Formula  Theory  Remark  Φ<sub>Bn</sub> [eV]
ZrB2 on Si(111)  ML-r²SCAN with HSE06 band edges  this method failed a lab check  0.41
ScAs/CdTe(110)  ML-r²SCAN with HSE06 band edges  this method failed a lab check  0.23
Co on N-terminated diamond(111)  ML-r²SCAN with HSE06 band edges  this method failed a lab check  1.71
LaZn<sub>5</sub>/BAs(001)  ML-r²SCAN with HSE06 band edges  this method failed a lab check  1.16
TaNi<sub>3</sub>/Si(001), with interfacial In  ML-r²SCAN with HSE06 band edges  this method failed a lab check  0.54
Rh<sub>2</sub>Ge/Si(110)  ML-r²SCAN with HSE06 band edges  this method failed a lab check  0.62
HfC/AlGaN<sub>2</sub>(0001)  ML-r²SCAN with HSE06 band edges  this method failed a lab check  2.05
TaRu/GaSb(001)  ML-r²SCAN with HSE06 band edges  this method failed a lab check  0.40
ScRu on AlGaAs2(110)  ML-r²SCAN with HSE06 band edges  this method failed a lab check  0.74
CuS<sub>2</sub>/AlN(10-10)  ML-r²SCAN with HSE06 band edges  this method failed a lab check  2.97
Pd<sub>3</sub>B/GaN(000-1)  ML-r²SCAN with HSE06 band edges  this method failed a lab check  0.77
YH<sub>2</sub>/AlGaN<sub>2</sub>(10-10)  ML-r²SCAN with HSE06 band edges  this method failed a lab check  1.56